crystal & symmetry & functional & E-modulus [GPa] \\
\hline
Mn3ScO6 & P-1 & ML-r²SCAN & 192 \\
Rh2WZn & Fm-3m & ML-r²SCAN & 125 \\
Ni(NH3)2C2Pb4 & C2/m & ML-r2SCAN+rVV10 & 22.6 \\
Zr3CuC2 & P6_3/mmc & ML-r²SCAN & 160 \\
Ta2Zn3Al & P63/mmc & ML-r²SCAN & 271 \\
SnBr6Bi & P4/mmm & ML-r²SCAN & 16.6 \\
V2NiW3O11F7 & P2_1/c & ML-r2SCAN+U & 122 \\
La10Sc3Tl3O2 & P4/nbm & ML-r²SCAN & 71 \\
SrAg2Fe9 & I4_1/amd & ML-r²SCAN & 108 \\
Pb12Ti11TcO35Br & P4mm & ML-r²SCAN & 102 \\
Er3Ga5O12 & Ia-3d & ML-r²SCAN & 240 \\
La3Zr6N8 & P1 & ML-LDA & 272 \\
Zn3Cr12Sn5Se30 & F-43m & ML-r²SCAN & 64 \\
CrNiIr & Imm2 & ML-r²SCAN & 311 \\
Mg3As8 & R-3m & ML-r2SCAN+rVV10 & 60 \\
BaAgNiF6 & C2 & ML-r2SCAN+U & 38.6 \\
HgPbLa6O8 & Pm-3 & ML-r²SCAN & 96 \\
Zr2AsN & P6_3/mmc & ML-r²SCAN & 283 \\
Mg9Sn3Ge2 & Cm & ML-r²SCAN & 66 \\
CaAlRh2 & P4/mmm & ML-r²SCAN & 150 \\
CsHf2Mg2Zn3P4 & R-3m & ML-PBEsol & 71 \\
SbK2 & P63/mmc & ML-r2SCAN+rVV10 & 22.6 \\
potassium bismuth sulfide (KBiS2) & Fdd2 & ML-r2SCAN+rVV10 & 44.8 \\
TmCoAl & Amm2 & ML-r²SCAN & 129 \\
CdDyFe4O7 & P1 & ML-r2SCAN+U & 105 \\
Cu2ZnHfSe4 & I-42m & ML-r²SCAN & 47.9 \\
Ca2NpCr3P6Pd3 & Cmmm & ML-r²SCAN & 127 \\
KLaThTe6 & Ibam & ML-r²SCAN & 36.4 \\
Li2AgGaAl & P21/m & ML-r²SCAN & 86 \\
V4GeC2In & P-6m2 & ML-r²SCAN & 264 \\
Li2MgPbO4 & P2/c & ML-r2SCAN+U & 144 \\
Ca12Sn5Pb2Se6S15 & Pm & ML-r²SCAN & 73 \\